Rough figures, taken from calculations and perturbed at random.

If you need the binding energy (positive = bound) for neutral defects for the (N$_\text{O}$–Hf$_\text{La}$) defect complex in hexagonal La$_2$O$_3$ (#164) (remark: a level of Hf_La(0) may be missing), approximate HSE06 gives about 2.98 eV.
Modelling the (H$_\text{i}$–P$_\text{Si}$) defect complex in sinoite (Si$_2$N$_2$O) with approximate HSE06, one finds that the binding energy (positive = bound) for neutral defects is about 3.7 eV.
Density functional theory with approximate HSE06 puts the binding energy (positive = bound) for neutral defects for the (Ga$_\text{Si}$–Ga$_\text{Si}$) defect complex in Si at 0.99 eV.
The predicted binding energy (positive = bound) for neutral defects for the (F$_\text{i}$–In$_\text{Si}$) defect complex in Si, using approximate HSE06, is about 1.74 eV.
Using approximate HSE06, we find that the binding energy (positive = bound) for neutral defects for the (F$_\text{O}$–Ca$_\text{La}$) defect complex in rhombohedral LaAlO$_3$ (#167) is about 5.06 eV.
Question: For Zn on Ga's site next to a vacancy of Ga in wurtzite GaN (P63mc) (remark: Zn_Ga–v_Ga(0) can rearrange into a lower defect; the host may rearrange around Zn_Ga–v_Ga(0); Zn_Ga–v_Ga can rearrange into a lower defect), what is the binding energy (positive = bound) for neutral defects in approximate HSE06? Answer: about 1.16 eV.
Estimated binding energy (positive = bound) for neutral defects for the (Si$_\text{Ge}$–F$_\text{O}$) defect complex in argutite (GeO$_2$) (approximate HSE06): -0.2 eV.
This section concerns the (O$_\text{i}$–O$_\text{i}$) defect complex in 4H-SiC, whose binding energy (positive = bound) for neutral defects in approximate HSE06 is about 1.30 eV.
